Estimates for ideal, clean interfaces

P42/mnm TaO2(100) on P3121 GaPO4(10-10) by ML-r2SCAN+rVV10 (remark: this method failed a lab check: work of separation) -> separation work 1.37 J m⁻²
PdSi(011)/Tm2O2S(01-11) interface by ML-r2SCAN+rVV10 (remark: this method failed a lab check: work of separation) -> separation work 1.43 J m⁻²